Calculated results with some random noise added

We ran approximate r2SCAN meta-GGA on Al_i migration in zinc-blende boron nitride (+3 charge state) and found that its 3D migration barrier is 2.51 eV.
When vacancy-mediated C diffusion on the O sublattice in α-quartz silica (neutral, unpaired electrons: 2) is calculated with approximate r2SCAN meta-GGA (remark: The r2SCAN search in the smaller supercell gave a path whose top lies 0.2 eV above this path's highest saddle in that same cell), the 3D migration barrier is 3.93 eV.